Machine-learning estimates, not calculations

Compound  System  Method  E_bind for Fermi energy at the conduction band edge (energy cost of separating the pair) [eV]
sphalerite ZnTe  Zn vacancy complexed with Li at an interstitial site  surrogate HSE  1.01